Surrogate-model predictions

When cubic ScPt3(110) on a hexagonal Nb3S4(11-20) substrate is calculated with estimated r2SCAN+rVV10, the work of separation is 2.07 J/m2.

When I222 Ag2BaSnS4(100) on Fm-3m PbF2(111) is calculated with estimated r2SCAN+rVV10, the work of separation is 0.69 J/m2.

We ran estimated r2SCAN+rVV10 on face-centered cubic silver(100) on a cubic germanium telluride (110) substrate (remark: this method failed a lab check: work of separation) and found that its work of separation is 1.11 J/m2.

We ran estimated r2SCAN+rVV10 on trigonal tantalum hemicarbide (0001) on a hexagonal SrAg5(0001) substrate and found that its work of separation is 3.05 J/m2.

We ran estimated r2SCAN+rVV10 on orthorhombic Zr3AlN(021) on a L10 platinum manganese (110) substrate and found that its work of separation is 3.66 J/m2.

We ran estimated r2SCAN+rVV10 on rhombohedral aluminum fluoride (01-12) on a cubic potassium chloride (100) substrate and found that its work of separation is 0.31 J/m2.

We ran estimated r2SCAN+rVV10 on hexagonal boron nitride (0001) on a cubic strontium titanate (110) substrate and found that its work of separation is 0.32 J/m2.

When cubic YPd3(110) on a cubic hafnium dodecaboride (110) substrate is calculated with estimated r2SCAN+rVV10, the work of separation is 4.1 J/m2.

We ran estimated r2SCAN+rVV10 on P-31m Ta2N(0001) on R-3c NaNO3(0001) (remark: this method failed a lab check: work of separation) and found that its work of separation is 4.21 J/m2.

When Nb(110) on C-ended WC(0001) (tungsten carbide structure) is calculated with estimated r2SCAN+rVV10 (remark: this method has passed no lab check, and failed one on pairs that react), the work of separation is 7.92 J/m2.

We ran estimated r2SCAN+rVV10 on cubic LaMg(100) on a tetragonal V3B2(110) substrate and found that its work of separation is 3.09 J/m2.

When cubic Co2MnSi(211) on a rhombohedral CaMgC2O6(10-14) substrate is calculated with estimated r2SCAN+rVV10 (remark: this method failed a lab check: work of separation), the work of separation is 0.79 J/m2.

When rhombohedral nickel carbide (10-14) on a hexagonal Sc5Si3(10-10) substrate is calculated with estimated r2SCAN+rVV10, the work of separation is 4.34 J/m2.

We ran estimated r2SCAN+rVV10 on Ti-terminated Ti2SC(0001) with a tungsten(110) overlayer (remark: this method has passed no lab check, and failed one on pairs that react) and found that its work of separation is 4.99 J/m2.

We ran estimated r2SCAN+rVV10 on tetragonal iron platinum (001) on a hexagonal Nb3Te4(10-10) substrate and found that its work of separation is 2.12 J/m2.

When fcc rhodium(110) on a cubic copper tantalum selenide (100) substrate is calculated with estimated r2SCAN+rVV10 (remark: this method failed a lab check: work of separation), the work of separation is 1.87 J/m2.

When orthorhombic Y3Ge4(001) on a trigonal hafnium ditelluride (0001) substrate is calculated with estimated r2SCAN+rVV10, the work of separation is 0.91 J/m2.

We ran estimated r2SCAN+rVV10 on cubic Laves phase HfMo2(110) on a hexagonal titanium(10-11) substrate and found that its work of separation is 4.82 J/m2.

We ran estimated r2SCAN+rVV10 on CsCl-type LiTl(100) on a cubic beryllium selenide (100) substrate (remark: this method failed a lab check: work of separation) and found that its work of separation is 1.12 J/m2.

When cubic YPt3(111) on a CsCl-type SmRh(110) substrate is calculated with estimated r2SCAN+rVV10, the work of separation is 3.15 J/m2.

We ran estimated r2SCAN+rVV10 on hexagonal CaIn2P2(0001) on a trigonal MgO2H2(0001) substrate and found that its work of separation is 0.26 J/m2.

We ran estimated r2SCAN+rVV10 on Pm-3m YPd3(110) on P21/c Ba3As14(010) (remark: this method failed a lab check: work of separation) and found that its work of separation is 1.82 J/m2.

When sulvanite-type copper tantalum telluride (110) on a monoclinic arsenic triselenide (010) substrate is calculated with estimated r2SCAN+rVV10, the work of separation is 0.4 J/m2.

When Fd-3m YRh2(111) on C2/m NbSb2(10-1) is calculated with estimated r2SCAN+rVV10, the work of separation is 2.57 J/m2.

We ran estimated r2SCAN+rVV10 on orthorhombic copper monotelluride (001) on a cubic carbon(100) substrate (remark: this method failed a lab check: work of separation) and found that its work of separation is 0.54 J/m2.

When tetragonal copper dialuminide (211) on a rhombohedral nickel subsulfide (21-31) substrate is calculated with estimated r2SCAN+rVV10, the work of separation is 1.66 J/m2.

When hexagonal vanadium aluminum carbide (10-10) on an α-W(110) substrate is calculated with estimated r2SCAN+rVV10, the work of separation is 3.06 J/m2.

When cubic PtSn2(110) on a cubic iridium(100) substrate is calculated with estimated r2SCAN+rVV10, the work of separation is 3.42 J/m2.

We ran estimated r2SCAN+rVV10 on orthorhombic barium zinc oxysulfide (110) on a tetragonal InGaSb2(100) [zincblende (110)] substrate and found that its work of separation is 0.88 J/m2.

We ran estimated r2SCAN+rVV10 on cubic lithium bromide (100) on a cubic indium arsenide (100) substrate and found that its work of separation is 0.27 J/m2.

We ran estimated r2SCAN+rVV10 on α-Ti3SiC2(0001) on a L21 Co2FeAl(110) substrate and found that its work of separation is 4.7 J/m2.

When hexagonal SrAg5(11-21) on an orthorhombic Pt2Ge3(100) substrate is calculated with estimated r2SCAN+rVV10, the work of separation is 2.02 J/m2.